Estimated by a model fitted to DFT

When Ta(110) bonded to N-terminated TaN(0001) (tungsten carbide type) is calculated with ML-r²SCAN+rVV10 (remark: this method has passed no lab check, and failed one on pairs that react), the reversible work per unit area to separate the interface into two free surfaces is 6.57 J m⁻².
We ran ML-r²SCAN+rVV10 on I4/mmm TaNi2(001) on I4/mcm Zr2Ni(110) and found that its work per unit area to separate the interface into two free surfaces is 4.35 J m⁻².
When Im-3m Cr(100) on P-6m2 MoC(11-20) is calculated with ML-r²SCAN+rVV10, the work per unit area to separate the interface into two free surfaces is 4.18 J m⁻².
When Pnma PdGe(111) on Fm-3m Rh(100) is calculated with ML-r²SCAN+rVV10, the work per unit area to separate the interface into two free surfaces is 4.09 J m⁻².
We ran ML-r²SCAN+rVV10 on Ti3Al(0001) with an AuSn4(001) overlayer and found that its work per unit area to separate the interface into two free surfaces is 2.62 J m⁻².
We ran ML-r²SCAN+rVV10 on Pm-3m NdHg(100) on P-3m1 HfS2(0001) (remark: this method failed a lab check: work of separation) and found that its work per unit area to separate the interface into two free surfaces is 2.07 J m⁻².
When Zr2Ni(110) with a Ni3C(10-14) overlayer is calculated with ML-r²SCAN+rVV10, the work per unit area to separate the interface into two free surfaces is 5.13 J m⁻².
When YPt2(100) with a body-centered cubic W(111) overlayer is calculated with ML-r²SCAN+rVV10, the work per unit area to separate the interface into two free surfaces is 4.05 J m⁻².
When NbIr(110) with a Mo2C(010) overlayer is calculated with ML-r²SCAN+rVV10, the work per unit area to separate the interface into two free surfaces is 5.05 J m⁻².
We ran ML-r²SCAN+rVV10 on Fm-3m ThN(100) on R-3 SbI3(10-11) (remark: this method failed a lab check: work of separation) and found that its work per unit area to separate the interface into two free surfaces is 1.35 J m⁻².
When P-31m BaSb2O6(10-12) on R-3m CaCN2(01-12) is calculated with ML-r²SCAN+rVV10, the work per unit area to separate the interface into two free surfaces is 0.97 J m⁻².
When Pm-3m FeCo(110) on Pnma SrZrO3(010) is calculated with ML-r²SCAN+rVV10 (remark: this method failed a lab check: work of separation), the work per unit area to separate the interface into two free surfaces is 1.51 J m⁻².